Predictions of a model fitted to DFT for known or invented materials (not simulated directly)

a-Al29.4La5.9Si3.9O60.8 by ML-DFT-r2SCAN (remark: a learned potential made the glass) → formation energy -3.22 eV/atom
a-Si30.8Ta4.6O47.8N16.8 by ML-DFT-r2SCAN (remark: a learned potential made the glass) → formation energy -2.32 eV/atom
a-Al23.3La16.7Y4O36.4N19.6 by ML-DFT-r2SCAN (remark: a learned potential made the glass) → formation energy -2.62 eV/atom
a-Ta15.1La11.2Y9.7O53.8N10.2 by ML-DFT-r2SCAN (remark: a learned potential made the glass) → formation energy -3.01 eV/atom
a-GaGeTe (atomic ratio Ga:Ge:Te = 9:10:81) by ML-r2SCAN+D3 (remark: a learned potential made the glass) → formation energy 0.01 eV/atom
amorphous Al48Si33Ti19 oxynitride with 36% N by ML-DFT-r2SCAN (remark: a learned potential made the glass) → formation energy -2.32 eV/atom
a-GaSiSe (atomic ratio Ga:Si:Se = 11:46:43) by ML-r2SCAN+D3 (remark: a learned potential made the glass) → formation energy -0.28 eV/atom
amorphous Se12Ga12Te76 by ML-r2SCAN+D3 (remark: a learned potential made the glass) → formation energy -0.03 eV/atom